# Predictions of a model fitted to DFT for possibly hypothetical materials (not calculations)

orthorhombic Ti₂SnO₆ (#32) by ML-r²SCAN (remark: without LO-TO splitting) → maximum zone-center phonon frequency (no LO-TO splitting) 816 cm^-1
a-Sn-Si-Ge (13 at.% Si and 11 at.% Ge, balance Sn) by ML-r2SCAN+rVV10 (remark: a learned potential made the glass) → Young modulus 52.7 GPa
fcc Pt(110)/α-Mg₃Sb₂(011̄1) interface, fit 3 by ML-r2SCAN+rVV10 (remark: this method failed a lab check) → work of separation W_sep 2.94 J/m2
monoclinic Sc₄Ag₃Sb₁₂Pd₅ (#7) by ML-r²SCAN → Drude plasma frequency 3.19 eV